# Predictions of a model fitted to DFT (not simulated directly)

YCu2Ge5 (space group No. 71) by ML-DFT-r2SCAN => Drude plasma frequency 5.18 eV
PbSnIr2O6 (11-23) (space group No. 176) by ML-DFT-r2SCAN => ionization energy 4.69 eV
YBO3 (space group Pnma) by ML-DFT-r2SCAN => shear modulus G 65 GPa
C7H9BO3 (space group No. 14) by ML-r2SCAN+rVV10 => enthalpy of formation -0.47 eV/atom
Pt(Li) alloy at 800 K by ML-DFT-r2SCAN => ΔG_seg at grain boundaries 0.03 eV
CaGaF5 (010) (space group No. 20), from the bulk band edges by ML-DFT-r2SCAN => ionization energy 9.80 eV
CuIn2AsSe2 (space group No. 178) by ML-r2SCAN+rVV10 => isotope-pure κph at T = 300 K, averaged over directions (BTE, r2SCAN) 5.9 W/m·K
TaAl3/β-Ga2O3(-201) by ML-r2SCAN with HSE06 band edges (remark: this method failed a lab check) => n-SBH -0.38 eV